Values estimated by a neural network for real and hypothetical materials (not first-principles results).

Calculations on amorphous As34Sb5Se61 with ML-r²SCAN+D3 (remark: a learned potential made the glass) yield a ΔE<sub>f</sub> of 0.0 eV per atom.
Calculations on aluminum silicon strontium oxide glass (Si/(Al+Si+Sr) = 0.3, Sr/(Al+Si+Sr) = 0.09) with ML-r2SCAN (remark: a learned potential made the glass) yield a ΔE<sub>f</sub> of -3.1 eV per atom.
With ML-r2SCAN, we obtain for SiLaON glass (34.8 at.% Si, 2.6 at.% La, 40.7 at.% O and 21.9 at.% N) (remark: a learned potential made the glass) a ΔE<sub>f</sub> of -2.2 eV per atom.
With ML-r²SCAN+D3, we obtain for amorphous As19Si14S43Te24 (remark: a learned potential made the glass) a ΔE<sub>f</sub> of -0.2 eV per atom.
Calculations on Si–S glass (22 at.% Si and 78 at.% S) with ML-r²SCAN+D3 (remark: a learned potential made the glass) yield a ΔE<sub>f</sub> of -0.4 eV per atom.
Calculations on amorphous S88Al12 oxide with ML-r2SCAN (remark: a learned potential made the glass) yield a ΔE<sub>f</sub> of -2.1 eV per atom.
With ML-r2SCAN, we obtain for amorphous Sc42As34Al24 oxide (remark: a learned potential made the glass) a ΔE<sub>f</sub> of -2.9 eV per atom.
Calculations on Ge–Sb–Te–Se glass (14 at.% Ge, 11 at.% Sb, 6 at.% Te and 69 at.% Se) with ML-r²SCAN+D3 (remark: a learned potential made the glass) yield a ΔE<sub>f</sub> of -0.1 eV per atom.
With ML-r2SCAN, we obtain for amorphous Mg48Si45La7 oxynitride with 36% N (remark: a learned potential made the glass) a ΔE<sub>f</sub> of -2.3 eV per atom.
With ML-r2SCAN, we obtain for SiAlON glass (19.1 at.% Si, 18.4 at.% Al, 55.6 at.% O and 6.9 at.% N) (remark: a learned potential made the glass) a ΔE<sub>f</sub> of -2.8 eV per atom.
With ML-r2SCAN, we obtain for silicon aluminum lanthanum oxide glass (Al/(Si+Al+La) = 0.15, La/(Si+Al+La) = 0.04) (remark: a learned potential made the glass) a ΔE<sub>f</sub> of -3.0 eV per atom.
Calculations on GeLaON glass (20.3 at.% Ge, 18 at.% La, 49.3 at.% O and 12.3 at.% N) with ML-r2SCAN (remark: a learned potential made the glass) yield a ΔE<sub>f</sub> of -2.5 eV per atom.
Calculations on Ta–Ge–S glass (7 at.% Ta, 16 at.% Ge and 77 at.% S) with ML-r²SCAN+D3 (remark: a learned potential made the glass) yield a ΔE<sub>f</sub> of -0.2 eV per atom.
Calculations on aluminum silicon yttrium oxide glass (Si/(Al+Si+Y) = 0.15, Y/(Al+Si+Y) = 0.13) with ML-r2SCAN (remark: a learned potential made the glass) yield a ΔE<sub>f</sub> of -3.2 eV per atom.
Calculations on silicon aluminum lanthanum scandium oxide glass (Al/(Si+Al+La+Sc) = 0.13, La/(Si+Al+La+Sc) = 0.08, Sc/(Si+Al+La+Sc) = 0.07) with ML-r2SCAN (remark: a learned potential made the glass) yield a ΔE<sub>f</sub> of -3.0 eV per atom.
Calculations on tantalum aluminum silicon yttrium oxide glass (Al/(Ta+Al+Si+Y) = 0.21, Si/(Ta+Al+Si+Y) = 0.17, Y/(Ta+Al+Si+Y) = 0.09) with ML-r2SCAN (remark: a learned potential made the glass) yield a ΔE<sub>f</sub> of -3.0 eV per atom.